All values below are estimates from a machine-learned model of what the named method would give, not calculations or measurements. Some random noise has been added.

If you need the relaxed work of separation (impurity left on the energetically preferred surface) for NiAl(110) on N-ended ε-Fe2N-type Ta2N(-12-11) with Cl at 3.9 atoms per nm² where the two meet (remark: this method has passed no lab check, and failed one on pairs that react), ML-predicted r2SCAN+rVV10 gives 0.44 J/m².
The cumulative binding energy that ML-predicted HSE06 assigns to a single N2S2V defect in silicon (remark: all defects neutral) is about 10.8 eV.
For a pair of adjacent defects in SiGe (F-43m) comprising the H-on-Si substitution and an interstitial Au atom, we find the ML-predicted HSE06 neutral binding energy (referenced to the two isolated neutral defects, positive if pairing is favoured) to be about 3.1 eV.
This section concerns Na (bcc) on SiGe(110) with interstitial Pd at the interface (remark: an idealized interface), whose minimum segregation energy (interface minus semiconductor interior, at the most favourable site) in ML-predicted r2SCAN is -1.1 eV.
Here the work of adhesion (energy per area to part the interface into relaxed surfaces, leaving the impurity where the energy is lower) for Sn(100) on wurtzite-type ZnO(10-10) with O impurities at 1.2e15 cm⁻² where the two meet (remark: this method failed a lab check: a work of adhesion's change between two substrates) is given by ML-predicted r2SCAN+rVV10 as 0.62 J/m2.
Note on an interstitial Ru atom with Al occupying one Ge site as its nearest neighbour in SiGe (F-43m): neutral binding energy (referenced to the two isolated neutral defects, positive if pairing is favoured) with ML-predicted HSE06 is 1.32 eV.
For the binding energy (neutral pair relative to its separate neutral parts, positive if bound) for Zr occupying one B site next to a single N interstitial in cubic BN, the ML-predicted HSE06 value is 3.4 eV.
The predicted work of separation (relaxed, with the impurity staying on whichever surface gives the lower energy) for a layer of Ru(0001) on a substrate of rutile-type TiO2(110) with S at an areal density of 6.5 nm^-2 sandwiched between them (remark: not checked against measurements), using ML-predicted r2SCAN, is 0.2 J/m².
We report the ML-predicted r2SCAN best-site segregation energy for a single Mg atom replacing Ge at the interface of Ge(001) with an overlayer of Nb3Au2 (relaxed from COD 1510447) (remark: an idealized interface) as -1.79 eV.
For a system consisting of Sb at a site normally held by O next to the Si_O substitutional defect in rutile TiO2 (remark: all defects neutral), the ML-predicted HSE06 pairwise binding energy is about -1.7 eV.
